# A fitted model's guesses

ML-r2SCAN+rVV10 run on K5AgAs2 (I-42d) finished: estimated band gap = 1.00 eV
ML-r²SCAN run on Ti6RuSn2 (P-62m) finished: estimated band gap = 0.00 eV
ML-r²SCAN run on FeGe₄Tm (No. 65) (remark: 4f levels left out) finished: estimated band gap = 0.00 eV
ML-r²SCAN run on Co₃Ho₂Si₅ (No. 15) (remark: 4f levels left out) finished: estimated band gap = 0.00 eV
ML-r2SCAN+rVV10 run on Ba₄I₃Rb₂SSe (No. 10) finished: estimated band gap = 0.00 eV
ML-r²SCAN run on Hf₁₀InLa₄S₂₀Se₆Sr₂ (No. 99) finished: estimated band gap = 0.00 eV
ML-r²SCAN run on Ca₂Hf₇O₁₆ (No. 162) finished: estimated band gap = 4.58 eV
ML-r²SCAN run on Ir₂La₆Ni (No. 164) finished: estimated band gap = 0.00 eV
ML-r2SCAN+rVV10 run on LiCdIn2Br5 (Cmc21) finished: estimated band gap = 2.11 eV
ML-r2SCAN+U run on potassium aluminate (No. 122) finished: estimated band gap = 4.89 eV
ML-r²SCAN run on HfNi₄Ti (No. 216) finished: estimated band gap = 0.00 eV
ML-r²SCAN run on AcHf₂LiN₄ (No. 63) finished: estimated band gap = 0.52 eV
ML-r2SCAN+U run on CrGa₃O₆ (No. 11) finished: estimated band gap = 2.80 eV
ML-r²SCAN run on Cd₂Rh₃Sc₂ (No. 69) finished: estimated band gap = 0.00 eV
ML-r2SCAN+rVV10 run on Ag₄HgMgSe₈Si₂ (No. 2) finished: estimated band gap = 1.01 eV
ML-r2SCAN+rVV10 run on Gd₂OsPt₇Se₇ (No. 12) finished: estimated band gap = 0.00 eV